Estimated by a model fitted to DFT

NiSi<sub>2</sub> (111)/Sb (0001)
functional: ML-predicted r2SCAN+rVV10
work of separation: 0.6 J/m²

PtGe<sub>2</sub> (101)/ErMg (110)
functional: ML-predicted r2SCAN+rVV10
work of separation: 3 J/m²